| Formula | Symmetry | Functional | Formation enthalpy [eV atom⁻¹] |
|---|---|---|---|
| BaLa₃Sn₂Te₆ | P4̄m2, no. 115 | ML-DFT-PBEsol | -1.29 |